Machine-learning estimates, not calculations

cubic KZnF₃(110) covered by cubic SiGe(110) by ML-estimated r²SCAN+rVV10 => interfacial work of separation 1.42 J/m2